LiLa2Ga2Cu3S8 [C222] | ML-r2SCAN+rVV10 | estimated slope of Eg versus the natural logarithm of volume 0.66 eV
RbK₃Cu₁₂Se₈ [P3̄m1] | ML-r2SCAN shifted to the HSE06 gap | ordinary index no at 589 nm (E ⊥ c) 2.79
Mg₂FeRuO₆ [R3] | ML-r2SCAN+U | hole effective mass in the ab plane 3.2 m_e
CaLaNi₅Ge₂ [P4/mmm] | ML-r2SCAN | elastic anisotropy index Aᵁ 1.80
ZrSc₇Zn₃In₄ [Cmcm] | ML-r2SCAN | volume-normalized absorption cross section of a small nanosphere in water (700–1350 nm) 4.81 μm²/μm³
BiSc3O6 [R-3] | ML-r2SCAN+rVV10 | mdh* 5.4 m_e
ScFePtAl [F-43m] | ML-r2SCAN | reflectivity at 450 nm 43.8 %
La6MgNi2 [Immm] | ML-r2SCAN | bulk/shear modulus ratio 2.78
LaPt₉In₂ [P4/mmm] | ML-r2SCAN | ε2^inter(0.75 eV) 38.5
BaSrPt [P4/nmm] | ML-r2SCAN | reflection dip wavelength λ_dip 432 nm
Pd(111) on N-ended Ta2N(0001) (ε-Fe2N structure) | ML-r2SCAN+rVV10 (remark: this method failed a lab check) | contact angle 73 degrees
Ba4Ge2O [P21/m] | ML-r2SCAN | ρλ 196 ×10⁻¹⁶ Ω m²
Ga2Pd6Ag [C2/m] | ML-r2SCAN | C12 141 GPa
La₆AuZn [I4/mmm] | ML-r2SCAN | ε2^inter(1 eV) 46.8
Mg₉Sc₂V₁₅Zn₃Cr₆Ni₅ [P1̄] | ML-r2SCAN | mean atomic volume 15.4 Å3/atom
Cs₃AuPb₄ [Pmmn], evaluated at temperature T = 300 K | ML-r2SCAN | phonon frequency below which 50% of the heat is carried 17.0 cm-1
Tl₂SnF₆ [Fm3̄m] | ML-r2SCAN+rVV10 | zone-center wavenumber νLO of the highest longitudinal mode 589 cm-1
BaZn₉Al₄ [I4/mcm] | ML-r2SCAN | highest plasma frequency ωp in any direction 4.52 eV
Sr2CrWO8 [I-4] | ML-r2SCAN | minimum lattice thermal conductivity 0.92 W/m·K
HfPd [R3̄m] | ML-r2SCAN+rVV10 | density of states at the Fermi level 0.702 per eV per atom
AlPSe₃S [P1] | ML-r2SCAN+rVV10 shifted to the HSE06 gap | estimated absorption onset relative to the band gap 0.750 eV
YCoHfN₃ [Cm] | ML-r2SCAN | r2SCAN Eg w/o SOC 0.40 eV
Ca₂MgS₃ [Pnma] | ML-r2SCAN | electron density-of-states effective mass 0.76 m_e
non-crystalline Se₀.₅₉Ge₀.₂₁As₀.₂ | ML-r2SCAN+rVV10 (remark: a learned potential made the glass) | mean coordination number (MCN) 2.6